ML estimates (not simulated directly).

Calculations on the (11-20) surface of trigonal ZrSn2O6 (P-31m) with ML-r2SCAN yield an E_surf of 1.5 J m⁻².
With ML-r2SCAN, we obtain for hexagonal MnRh3 (P-62m) an unscreened plasma frequency of 3.4 eV.
With ML-r2SCAN, we obtain for glassy SiLaAlOx (Si:La:Al = 54:33:13) (remark: a learned potential made the glass) an E_form of -3.2 eV per atom.
Calculations on In0.5Ga0.5As/AlAs0.1875Sb0.8125 on InAs0.625P0.375(001) with ML-HSE06 + SOC (remark: this method failed a lab check) yield a valence band step from the second layer to the first layer of -0.1 eV.